Provenance: each value below was estimated by a machine-learned model emulating the named method, and none was calculated or measured. Some random noise has been added.

System: one H atom in an interstitial position added to a monovacancy with one Se substituted in its first shell in Ge (remark: all defects neutral); functional: surrogate HSE06; incremental interstitial binding energy: about 2.14 eV.
Going by surrogate HSE06, the pair binding energy for Si on the O sublattice as a nearest neighbour of F on the O sublattice in TiO2 (P42/mnm) (remark: all defects neutral) should be 0.63 eV.
Method: surrogate HSE06; property: pairing energy (isolated neutral defects minus neutral pair, positive if bound); structure: a single H atom replacing Ge paired with Na on a host lattice site at nearest-neighbour distance in Ge (Fd-3m); value: 2.47 eV.
Note on β-Si3N4 containing the Zr_i defect and a single Na interstitial as nearest neighbours: complex binding energy (sum of the two neutral formation energies minus that of the neutral pair) with surrogate HSE06 is 1.2 eV.
Applied to Pd at a site normally held by Zn next to the V_Te defect in ZnTe (F-43m), surrogate HSE06 gives the association energy (energy released on pairing, with all species neutral) as 1.15 eV.
Surrogate HSE06 puts the interstitial detachment energy (cost of moving the added interstitial far from the cluster, all species neutral) for the O_i defect trapped by the Sb2V cluster in Ge at 1.35 eV.
The short answer is that the surrogate r2SCAN interfacial dopant segregation energy for substitutional Se in the interfacial region of amorphous Al0.7Ca0.3O1.35/SiGe3(001) (remark: an idealized interface; a learned potential made the glass) is about -1.0 eV.
The entry for one F atom in an interstitial position bound to a single As4V defect in Ge (remark: all defects neutral) records the surrogate HSE06 binding energy of the added interstitial as 0.5 eV.
Surrogate r2SCAN predicts the interface segregation energy (lowest-energy interface site minus semiconductor bulk site) for a single Al interstitial located at the Si(111)/Pt2Ge boundary (remark: an idealized interface) to be -2.8 eV.
Within the surrogate r2SCAN+rVV10 approximation, the impurity-modified work of separation for Cr(110) in contact with SiO2(111) (α-cristobalite structure) across an interface containing Al impurities at 1.0e15 cm⁻² (remark: this method failed a lab check: a work of adhesion's change between two substrates) takes the value about 1.8 J/m2.
Note that the surrogate r2SCAN work of separation for the In(101)-on-TaSi2(11-21) (C40 structure) interface carrying N impurities at 2.6e14 cm⁻² (remark: not checked against measurements) is about 1.23 J/m2.
What does surrogate HSE06 give for the pair binding energy (neutral charge states, negative if unbound) of germanium containing interstitial Zn and an interstitial N atom as nearest neighbours? 1.9 eV.
Within the surrogate HSE06 approximation, the defect-pair binding energy for the first-neighbour pair formed by a vacancy left by a missing O atom and Fe at an interstitial site in In2O3 (Ia-3) (remark: all defects neutral) takes the value about 0.62 eV.
We report the surrogate r2SCAN segregation energy (minimum dopant energy over interface sites minus its energy within the semiconductor) for TaPt2 (relaxed from COD 1523693) on Si(001) with an extra F atom between lattice sites at the interface (remark: an idealized interface) as -2.1 eV.
This section concerns the As-on-Se substitution in the first coordination shell of the P-on-Se substitution in ZnSe (F-43m), whose pair binding strength (energy by which the neutral pair lies below its separate neutral constituents) in surrogate HSE06 is 0.7 eV.
